Surrogate-model predictions

| formula | space group | case | method | remark | result |
|---|---|---|---|---|---|
| baddeleyite-type hafnium dioxide | - | tungsten on the hafnium site adjacent to tungsten on the hafnium site | estimated DFT-HSE06 | shallow levels aren't counted | double donor level (2+/+) above E_v 3.28 eV |
| monoclinic zirconium oxide | P2₁/c | interstitial hydrogen atom adjacent to an interstitial sodium atom | ML-predicted DFT-HSE06 | shallow levels aren't counted | transition level (2+/0) above E_v 3.73 eV |
| α-aluminium oxide | R3̄c | calcium on the aluminum site adjacent to an interstitial sodium atom | estimated DFT-HSE06 | shallow levels aren't counted | transition level (0/2-) above E_v 7.91 eV |
| wurtzite GaN | P63mc | Br on N's site next to In on Ga's site | estimated DFT-HSE06 | shallow levels aren't counted | transition level (2+/0) above E_v 2.81 eV |
| 4H-SiC | P63mc | Cl on C's site next to O on C's site | ML-estimated DFT-HSE06 | shallow levels aren't counted | acceptor level (0/-) above E_v 2.83 eV |
| hafnium zirconate | Pc | beryllium on the zirconium site adjacent to tantalum on the hafnium site, ordered mixed crystal | ML-estimated DFT-HSE06 | shallow levels aren't counted | triple donor level (3+/2+) above E_v 0.34 eV |
| 2H-aluminium nitride | - | chlorine on the nitrogen site adjacent to chlorine on the nitrogen site | ML-estimated DFT-HSE06 | shallow levels aren't counted | double donor level (2+/+) above E_v 4.69 eV |
| ZB gallium(III) arsenide | - | hafnium on the gallium site adjacent to niobium on the gallium site | ML-predicted DFT-HSE06 | shallow levels aren't counted | triple donor level (3+/2+) above E_v 0.1 eV |